{"compound": "glassy 48.3SnO2-39.3ZnO-12.4In2O3 (mol%)", "method": "ML-r²SCAN+rVV10", "remark": "a learned potential made the glass", "mass density [g/cc]": 6.44}
{"compound": "Pd(111) on SiC(11−20) (4H structure)", "method": "ML-r²SCAN+rVV10 with HSE06 band edges", "φBn [eV]": 1.77}
{"compound": "Cs2AgBiF6", "space_group": "Fm-3m", "method": "ML-r²SCAN", "bulk modulus B [GPa]": 44.8}
{"compound": "amorphous Al12Sb4Se84", "method": "ML-r²SCAN", "remark": "a learned potential made the glass", "DC dielectric constant": 10.1}
{"compound": "Zn0.125Cd0.875S0.1875Se0.5Te0.3125–ZnTe heterointerface, pseudomorphic on In0.125Al0.875Sb(001)", "method": "ML-HSE06 with spin–orbit coupling", "remark": "this method failed a lab check", "valence band step from ZnTe to Zn0.125Cd0.875S0.1875Se0.5Te0.3125 [eV]": -0.46}
{"compound": "orthorhombic Ti3NSe(150) surface", "space_group": "Cmcm", "method": "ML-r²SCAN", "surface energy per unit area [J/m2]": 1.34}
{"compound": "monoclinic La8Y8Fe3Co3Ir4", "space_group": "C2/m", "method": "ML-r²SCAN", "formation energy from the elements [eV per atom]": -0.28}
{"compound": "cubic VFe3(110) surface", "space_group": "Fm-3m", "method": "ML-r²SCAN", "meta-GGA (r2SCAN) adsorption energy for *F [eV]": -1.68}
{"compound": "monoclinic LuFe2F7(100) surface", "space_group": "P2_1/c", "method": "ML-r²SCAN+U", "valence band maximum below the vacuum level [eV]": 5.42}
{"compound": "CaGdAgSe3", "space_group": "Cmcm", "method": "ML-r²SCAN+rVV10", "effective mass of electrons [mₑ]": 1.06}
{"compound": "BL CaPSe3", "method": "ML-r²SCAN+rVV10", "remark": "this method failed a lab check", "work of adhesion [J/m2]": 0.215}
{"compound": "glassy Hf0.98In0.02O0.509N0.988", "method": "ML-r²SCAN+rVV10", "remark": "a learned potential made the glass", "formation energy per atom [eV per atom]": -2.36}
{"compound": "TaN2", "space_group": "P6422", "system": "(0001) surface", "method": "ML-r²SCAN", "meta-GGA (r2SCAN) adsorption energy for *O [eV]": 0.81}
{"compound": "tetragonal Sc2ZrCu", "space_group": "P4/mmm", "method": "ML-r²SCAN", "bulk modulus B [GPa]": 79}
{"compound": "hexagonal La3InTiSe7", "space_group": "P6_3", "method": "ML-HSE", "estimated band gap Eg [eV]": 1.04}
{"compound": "glassy Ti0.62Al0.38O0.724N0.724", "method": "ML-r²SCAN+rVV10", "remark": "a learned potential made the glass", "formation energy per atom [eV per atom]": -2.34}
{"compound": "YMo2AsO9", "space_group": "P-1", "system": "Ta on Mo's site", "method": "ML-r²SCAN with HSE06 band edges", "remark": "further charges may be stable", "(0/1-) level relative to the valence band maximum [eV]": 1.59}
{"compound": "triclinic Li3Mn3Ti2O10", "space_group": "P-1", "method": "ML-r²SCAN+U", "effective mass of electrons [mₑ]": 3.3}
{"compound": "trigonal Nb3SeI3Br4", "space_group": "P3m1", "method": "ML-HSE", "estimated band gap Eg [eV]": 1.47}
{"compound": "SrTaF6", "space_group": "C2/m", "system": "(11-1) surface", "method": "ML-r²SCAN+U", "surface energy per unit area [J/m2]": 0.22}
{"compound": "tetragonal CuIn3P2Te2", "space_group": "P-4m2", "system": "substitutional oxygen on the phosphorus site (OP)", "method": "ML-r²SCAN+rVV10 with HSE06 band edges", "remark": "further charges may be stable", "(0/1-) level relative to the valence band maximum [eV]": 0.56}
{"compound": "Cs2SrBr4", "space_group": "I4/mmm", "method": "ML-HSE", "estimated band gap Eg [eV]": 5.41}
{"compound": "GaN with an a-Hf0.8Y0.2O1.9 overlayer", "method": "ML-r²SCAN with hybrid band edges", "remark": "a learned potential made the glass; this method failed a lab check", "CBO (Hf0.8Y0.2O1.9 minus GaN) [eV]": 1.81}
{"compound": "As(01-12)/SnSe monolayer junction", "method": "ML-r²SCAN+rVV10", "work of separation without relaxation [J/m2]": 0.44}